Compound & Symmetry & Functional & Pugh's ratio B/G \\
\hline
tetragonal Yb$_2$InGe$_2$ & P4/mbm, #127 & ML-r²SCAN & 1.52 \\
orthorhombic Cu$_3$Mn$_2$B$_3$ & Cmcm, #63 & ML-r²SCAN & 1.76 \\